amorphous Si71Al22Sr7 oxynitride with 10% N | ML-DFT-r2SCAN (remark: a learned potential made the glass) | formation energy: -2.8 eV/atom
melt-quenched amorphous 56.8SiO2-23.5Al2O3-19.8SrO (mol%) | ML-DFT-r2SCAN (remark: a learned potential made the glass) | formation energy: -3.1 eV/atom
melt-quenched amorphous Sb18Se64S18 | ML-r2SCAN+D3 (remark: a learned potential made the glass) | formation energy: 0.0 eV/atom
amorphous As40Si10Se50 | ML-r2SCAN+D3 (remark: a learned potential made the glass) | formation energy: -0.1 eV/atom
melt-quenched amorphous Ge37As19O44 | ML-r2SCAN+D3 (remark: a learned potential made the glass) | formation energy: -0.8 eV/atom
melt-quenched amorphous Sb12Al6Se68Te14 | ML-r2SCAN+D3 (remark: a learned potential made the glass) | formation energy: -0.1 eV/atom
amorphous Si57La25Ta18 oxynitride with 27% N | ML-DFT-r2SCAN (remark: a learned potential made the glass) | formation energy: -2.6 eV/atom
melt-quenched amorphous 58TiO2-42SiO2 (mol%) | ML-DFT-r2SCAN (remark: a learned potential made the glass) | formation energy: -2.9 eV/atom
melt-quenched amorphous Ge14Ga7Se54S25 | ML-r2SCAN+D3 (remark: a learned potential made the glass) | formation energy: -0.2 eV/atom
amorphous Ge oxynitride with 36% N | ML-DFT-r2SCAN (remark: a learned potential made the glass) | formation energy: -1.5 eV/atom
melt-quenched amorphous Si27S73 | ML-r2SCAN+D3 (remark: a learned potential made the glass) | formation energy: -0.5 eV/atom
amorphous Sc55As45 oxynitride with 10% N | ML-DFT-r2SCAN (remark: a learned potential made the glass) | formation energy: -2.7 eV/atom
melt-quenched amorphous Ge45As25S24Se6 | ML-r2SCAN+D3 (remark: a learned potential made the glass) | formation energy: 0.0 eV/atom
amorphous Si11As4Te64Se21 | ML-r2SCAN+D3 (remark: a learned potential made the glass) | formation energy: 0.0 eV/atom
melt-quenched amorphous 37.9Al2O3-35.9SiO2-16.6MgO-9.7TiO2 (mol%) | ML-DFT-r2SCAN (remark: a learned potential made the glass) | formation energy: -3.0 eV/atom
amorphous As83Ta17 oxynitride with 30% N | ML-DFT-r2SCAN (remark: a learned potential made the glass) | formation energy: -1.6 eV/atom
melt-quenched amorphous Al0.42Si0.34Ta0.24O1.389N0.347 | ML-DFT-r2SCAN (remark: a learned potential made the glass) | formation energy: -2.6 eV/atom
amorphous Mg47Al30Si23 oxide | ML-DFT-r2SCAN (remark: a learned potential made the glass) | formation energy: -3.0 eV/atom
melt-quenched amorphous 52.6SrO-14.3Al2O3-22.9TiO2-10.3TeO2 (mol%) | ML-DFT-r2SCAN (remark: a learned potential made the glass) | formation energy: -3.1 eV/atom
melt-quenched amorphous As24Sn11S51Se14 | ML-r2SCAN+D3 (remark: a learned potential made the glass) | formation energy: -0.1 eV/atom
melt-quenched amorphous Ta0.43Si0.39Mg0.18O1.17N0.576 | ML-DFT-r2SCAN (remark: a learned potential made the glass) | formation energy: -2.2 eV/atom
amorphous Ge55Sb9Se21S15 | ML-r2SCAN+D3 (remark: a learned potential made the glass) | formation energy: -0.1 eV/atom
melt-quenched amorphous 75GeO2-15.6La2O3-9.4Sc2O3 (mol%) | ML-DFT-r2SCAN (remark: a learned potential made the glass) | formation energy: -2.7 eV/atom
melt-quenched amorphous As23S12Te65 | ML-r2SCAN+D3 (remark: a learned potential made the glass) | formation energy: 0.1 eV/atom
melt-quenched amorphous Si0.66Sc0.34O0.934N0.597 | ML-DFT-r2SCAN (remark: a learned potential made the glass) | formation energy: -2.4 eV/atom
melt-quenched amorphous Si26Ge9Se65 | ML-r2SCAN+D3 (remark: a learned potential made the glass) | formation energy: -0.3 eV/atom
melt-quenched amorphous Te6Ge6Sb7Se81 | ML-r2SCAN+D3 (remark: a learned potential made the glass) | formation energy: 0.0 eV/atom
amorphous Al63Sr29As8 oxide | ML-DFT-r2SCAN (remark: a learned potential made the glass) | formation energy: -3.1 eV/atom
melt-quenched amorphous 67.5GeO2-21.2Sc2O3-7.5MgO-3.8La2O3 (mol%) | ML-DFT-r2SCAN (remark: a learned potential made the glass) | formation energy: -2.7 eV/atom
melt-quenched amorphous As11Sb12S51Se26 | ML-r2SCAN+D3 (remark: a learned potential made the glass) | formation energy: 0.0 eV/atom
melt-quenched amorphous As27Ge26Si10S37 | ML-r2SCAN+D3 (remark: a learned potential made the glass) | formation energy: -0.2 eV/atom
melt-quenched amorphous Ge25Al12S63 | ML-r2SCAN+D3 (remark: a learned potential made the glass) | formation energy: -0.5 eV/atom